Estimates, from a fitted model

Columns: ML-estimated band-gap energy [eV]; ML-estimated formation enthalpy per atom [eV/atom]
Al1.22Fe0.78O3: 2.5 -2.76
Ag0.85K0.15InSe2: 1.3 -0.53
monoclinic Zn3Ga2O6 (Cc): 3.3 -2.01
SnCeS3: 1.2 -1.50
triclinic CuBi(PS3)2 (P-1): 1.5 -0.32
GeS0.6Se0.4: 1.4 -0.33
Bi0.46Dy0.54VO4: 2.7 -2.60
BaOF: 4.2 -3.19
Sr2Ge0.08Si0.92Se4: 2.7 -1.59
CuAl0.49Yb0.51S2: 2.2 -1.26
LaAlTe3: 1.1 -1.21
SnBS3: 2.3 -0.51
Ca2AgSbSe4: 1.5 -1.17
Rb3TmSi2O7: 5.7 -3.01
Re3S4Cl: 1.8 -0.65
NbO2.42F0.58: 3.2 -2.91
EuGdAgS3: 2.0 -1.84
monoclinic Ca2YInTe6 (P21/c): 1.1 -1.26
monoclinic K0.04Tl1.96Sn2S5 (C2/c): 1.8 -0.48
Cd0.9Zn0.1InSbTe (R3m): 0.72 -0.30
IrBr2.9I0.1: 1.8 -0.42
Nd3ClO4: 4.4 -3.62
KDy2Ag3Te5: 1.2 -0.97
GaFe(YO3)2: 2.4 -2.96
RbLi2As: 1.4 -0.65
monoclinic Ni2VO3(AsO4) (Cm): 2.4 -1.68
Na2Cd2Ge6O15: 4.3 -1.92
Ta2GeSe3: 0.54 -0.81
Cs2Ga2Ta2S9: 2.3 -1.21
Rb5Ba5Se12: 1.9 -1.57
Ca0.54Ba0.46F2: 10.7 -4.23
Sr0.1Ba0.9TaYbO2: 0.56 -2.42